# Surrogate-model predictions for known or invented materials (not calculations)

* BePt on amorphous HfSiO4: ML-r2SCAN (remark: a learned potential made the glass; this method failed a lab check) effective work function of the metal on the dielectric 4.5 eV
* SbRu on amorphous Al2O3: ML-r2SCAN (remark: a learned potential made the glass; this method failed a lab check) effective work function of the metal on the dielectric 4.6 eV
* crystalline V3Y on amorphous Al2O3: ML-r2SCAN (remark: a learned potential made the glass; this method failed a lab check) effective work function of the metal on the dielectric 3.3 eV
* Cr3Ca on amorphous HfO2 with 2 O/nm² between them: ML-r2SCAN (remark: a learned potential made the glass; this method failed a lab check) effective work function of the metal on the dielectric 3.4 eV
* Zr3Pd on amorphous Al2O3: ML-r2SCAN (remark: a learned potential made the glass; this method failed a lab check) effective work function of the metal on the dielectric 3.7 eV
* Y3Si on amorphous Al2O3: ML-r2SCAN (remark: a learned potential made the glass; this method failed a lab check) effective work function of the metal on the dielectric 3.4 eV
* Ti3Ir on amorphous HfSiO4: ML-r2SCAN (remark: a learned potential made the glass; this method failed a lab check) effective work function of the metal on the dielectric 3.9 eV
* HfCd on amorphous SiO2: ML-r2SCAN (remark: a learned potential made the glass; this method failed a lab check) effective work function of the metal on the dielectric 3.7 eV